Rough figures, taken from calculations and perturbed at random.

Question: For Ga migration by the vacancy mechanism in Ti (P63/mmc, hcp, on Ti's site, paired with a vacancy of Ti), what is the energy of vacancy formation in approximate r2SCAN? Answer: about 2.6 eV.
Approximate HSE06 + spin-orbit coupling conduction band offset (AlP relative to Al0.4375Ga0.5625P) for the junction between Ga0.5625Al0.4375P and AlP, (110) orientation, at the in-plane lattice constant of Al0.5Ga0.5P: -0.5 eV.
Note that the approximate HSE06 metastable (0/-) acceptor level below the conduction band for the C_O–Ti_Hf complex in ferroelectric orthorhombic hafnium dioxide is about 3.0 eV.
Result for diffusion of the P_N-V_N complex in wurtzite gallium(III) nitride (+1 charge state), approximate HSE06 level, E_mig for 3D diffusion: 4.71 eV.
For the Te_Si–O_i complex in diamond cubic silicon (#227), the approximate r2SCAN complex binding energy (isolated defects minus complex) for Te_Si^2+ + O_i^0 ⇌ (Te_Si-O_i)^2+ is about 0.5 eV.
Within the approximate HSE06 approximation, the (2+/+) double donor level above the valence band for the S_C–V_C complex in 4H-silicon carbide (#186) takes the value 1.25 eV.
Based on approximate HSE06, the migration barrier Em in the [0 0 1] direction for Ti migration by the interstitial mechanism in GeO2 (P3121, α-quartz, charge +4) is estimated at about 1.76 eV.
The entry for In for Si in plane 2 (site 1, with 4 Si as neighbours) at a contact of amorphous Ti0.33Si0.67 on Si, sample 2 records the approximate HSE06 + spin-orbit coupling segregation energy E_seg from the bulk as -0.7 eV.
The approximate PBE0 data give the (0/-) acceptor level above the valence band for the F_O–V_Hf complex in polar orthorhombic hafnium dioxide (#29) (remark: the host may rearrange around F_O–v_Hf(0); F_O–v_Hf can rearrange into a lower defect) as 2.0 eV.
In the case of a Σ9(114) grain boundary in Mo, second form, with its roomy atom taken out and its tight atom taken out, the segregation energy per defect from approximate r2SCAN is about -3.13 eV.
